Machine-learning estimates, not calculations

ML-r2SCAN+rVV10 gives the cubic ScRh₃(100)/tetragonal Hf₅Te₄(110) interface a work of separation of 2.83 J/m².
ML-r2SCAN+rVV10 predicts that the cubic Mg₂Si(111)/rhombohedral ZnGeO₃(0001) interface has a work of separation of 1.53 J/m².
ML-r2SCAN+rVV10 predicts that P4/mmm Sr2Nb5O9(001) on Cmce CoGe2(110) has a work of separation of 1.81 J/m².
ML-r2SCAN+rVV10 gives the cubic Mo₃Al₂C(100)/cubic Ir(100) interface a work of separation of 5.24 J/m².
ML-r2SCAN+rVV10 gives the hexagonal MoN(101̄1)/cubic SrTiO₃(110) interface (remark: this method failed a lab check: work of separation) a work of separation of 1.78 J/m².
ML-r2SCAN+rVV10 predicts that P-43m Cu3TaSe4(110) on P21/c Pb2O3(100) has a work of separation of 0.85 J/m².
ML-r2SCAN+rVV10 gives the trigonal PtTe₂(0001)/orthorhombic HfGe₂(001) interface a work of separation of 0.94 J/m².
ML-r2SCAN+rVV10 gives the trigonal ZrSe₂(0001)/orthorhombic SnS(100) interface a work of separation of 0.36 J/m².
ML-r2SCAN+rVV10 gives the monoclinic MoO₂(010)/cubic Pb(111) interface a work of separation of 0.75 J/m².
ML-r2SCAN+rVV10 predicts that the monoclinic GdNbO₄(010)/hexagonal AlN(112̄0) interface has a work of separation of 2.92 J/m².
ML-r2SCAN+rVV10 predicts that the orthorhombic NbB(001)/orthorhombic Nb₃B₄(101) interface has a work of separation of 4.51 J/m².
ML-r2SCAN+rVV10 gives Pm-3m ZrRu(110) on Fm-3m Rb2Se(110) (remark: this method failed a lab check: work of separation) a work of separation of 0.99 J/m².
ML-r2SCAN+rVV10 gives the orthorhombic Ti₉Se₂(100)/rhombohedral NaYS₂(0001) interface (remark: this method failed a lab check: work of separation) a work of separation of 0.78 J/m².
ML-r2SCAN+rVV10 gives the cubic AlSb(100)/tetragonal CdSnAs₂(100) interface a work of separation of 1.46 J/m².
ML-r2SCAN+rVV10 gives P42/mnm CrO2(101) on Pm-3m ZrRu(110) a work of separation of 3.85 J/m².
ML-r2SCAN+rVV10 gives the trigonal PtSe₂(0001)/cubic Rh₂P(111) interface a work of separation of 1.56 J/m².
ML-r2SCAN+rVV10 gives the orthorhombic BeO₂H₂(101)/hexagonal BeO(101̄0) interface a work of separation of 1.09 J/m².
ML-r2SCAN+rVV10 predicts that the cubic VN(100)/hexagonal PtSn(101̄0) interface has a work of separation of 1.04 J/m².
ML-r2SCAN+rVV10 predicts that I4/mmm In(110) on Cmc21 Ca3Ti2O7(100) (remark: this method failed a lab check: work of separation) has a work of separation of 0.67 J/m².
ML-r2SCAN+rVV10 gives the cubic SrMg(111)/cubic FeNi₃(111) interface a work of separation of 2.56 J/m².
ML-r2SCAN+rVV10 predicts that the orthorhombic NiSb₂(110)/orthorhombic FeB(210) interface has a work of separation of 2.47 J/m².
ML-r2SCAN+rVV10 gives the cubic CdS(100)/monoclinic TiS₃(001) interface a work of separation of 0.28 J/m².
ML-r2SCAN+rVV10 predicts that the tetragonal Nb₅Ge₃(110)/hexagonal Ti(101̄0) interface has a work of separation of 4.26 J/m².
ML-r2SCAN+rVV10 predicts that the rhombohedral HgIn(112̄0)/cubic Na(100) interface has a work of separation of 1.22 J/m².